Y2FeAgO6 (P21/c) by ML-r2SCAN+U → valence-band separation Ev1 − Ev2 within the VBM spin channel 0.010 eV
AlGa2CrSe6 (aluminum gallium chromium selenide) (C2/c) by ML-r²SCAN → valence-band separation Ev1 − Ev2 within the VBM spin channel 0.014 eV
Rb2NpSbO4 (P2/m) by ML-r2SCAN+rVV10 → valence-band separation Ev1 − Ev2 within the VBM spin channel 0.242 eV
Mg5(VO4)3Cl (P63/m) by ML-r²SCAN → valence-band separation Ev1 − Ev2 within the VBM spin channel 0.000 eV
Sr2IrPuO6 (strontium iridium plutonium oxide) (Cc) by ML-r²SCAN → valence-band separation Ev1 − Ev2 within the VBM spin channel 0.044 eV
CaNi4O5 (calcium nickel oxide) (P4bm) by ML-r2SCAN+U → valence-band separation Ev1 − Ev2 within the VBM spin channel 0.015 eV
Eu2H3F (P-3m1) by ML-r²SCAN → valence-band separation Ev1 − Ev2 within the VBM spin channel 0.398 eV
Sr2LaRuO6 (strontium lanthanum ruthenium oxide) (P21/c) by ML-r²SCAN → valence-band separation Ev1 − Ev2 within the VBM spin channel 0.038 eV
KCe2LiS4 (P1) by ML-r2SCAN+rVV10 → valence-band separation Ev1 − Ev2 within the VBM spin channel 0.048 eV
Ni3B2Mo2O12 (P1) by ML-r2SCAN+U → valence-band separation Ev1 − Ev2 within the VBM spin channel 0.037 eV
NiZrCl6 (nickel zirconium chloride) (P-31m) by ML-r2SCAN+U+rVV10 → valence-band separation Ev1 − Ev2 within the VBM spin channel 0.007 eV
Ba2Ca2LaFe5O13 (C2) by ML-r2SCAN+U → valence-band separation Ev1 − Ev2 within the VBM spin channel 0.092 eV
CoSrP4O12 (P1) by ML-r2SCAN+U → valence-band separation Ev1 − Ev2 within the VBM spin channel 0.039 eV
Ba2V2CoSnPO11 (C2/m) by ML-r2SCAN+U → valence-band separation Ev1 − Ev2 within the VBM spin channel 0.058 eV
CuBiNpS4 (Imma) by ML-r2SCAN+rVV10 → valence-band separation Ev1 − Ev2 within the VBM spin channel 0.022 eV
CuMgO5 (C2/c) by ML-r²SCAN → valence-band separation Ev1 − Ev2 within the VBM spin channel 0.077 eV
NaCrMo2O8 (sodium chromium molybdenum oxide) (P-1) by ML-r2SCAN+U → valence-band separation Ev1 − Ev2 within the VBM spin channel 0.060 eV
Ba2SmCu2GaO7 (Ima2) by ML-r²SCAN → valence-band separation Ev1 − Ev2 within the VBM spin channel 0.000 eV
VB2SbO8 (Cmcm) by ML-r2SCAN+U → valence-band separation Ev1 − Ev2 within the VBM spin channel 0.182 eV
kotoite-type cobalt orthoborate by ML-r2SCAN+U+rVV10 → valence-band separation Ev1 − Ev2 within the VBM spin channel 0.006 eV
Ba2CuCaO4 (P4/mmm) by ML-r²SCAN → valence-band separation Ev1 − Ev2 within the VBM spin channel 0.442 eV
UPuO4 (uranium plutonium oxide) (R-3m) by ML-r2SCAN+U → valence-band separation Ev1 − Ev2 within the VBM spin channel 0.136 eV
YCoB5O10 (P21/c) by ML-r2SCAN+U → valence-band separation Ev1 − Ev2 within the VBM spin channel 0.003 eV
Li2Cr2SeS3 (P21212) by ML-r²SCAN → valence-band separation Ev1 − Ev2 within the VBM spin channel 0.009 eV
Na2MnBr2Cl2 (P3m1) by ML-r2SCAN+U+rVV10 → valence-band separation Ev1 − Ev2 within the VBM spin channel 0.014 eV
BaFeTa4O12 (barium iron tantalum oxide) (Cmmm) by ML-r2SCAN+U → valence-band separation Ev1 − Ev2 within the VBM spin channel 1.210 eV
C30H24Cl2CuN4O2 (P-1) by ML-r2SCAN+rVV10 → valence-band separation Ev1 − Ev2 within the VBM spin channel 0.285 eV
BaBe2NiCl8 (barium beryllium nickel chloride) (C2/m) by ML-r2SCAN+U → valence-band separation Ev1 − Ev2 within the VBM spin channel 0.042 eV
cesium gadolinium sulfate (CsGd(SO4)2) (P21212) by ML-r²SCAN → valence-band separation Ev1 − Ev2 within the VBM spin channel 0.000 eV
FeCo2AuF12 (iron cobalt gold fluoride) (P1) by ML-r²SCAN → valence-band separation Ev1 − Ev2 within the VBM spin channel 0.097 eV
Gd5Sb2O10Br (C2/m) by ML-r²SCAN → valence-band separation Ev1 − Ev2 within the VBM spin channel 0.094 eV
SbZnFeO5 (P21/c) by ML-r2SCAN+U → valence-band separation Ev1 − Ev2 within the VBM spin channel 0.005 eV